# Neural-network predictions (not simulated directly)

monoclinic CdAc2O4 (#12); ML-r2SCAN + SOC; k-linear spin-splitting coefficient of the valence band 0.000 eV Å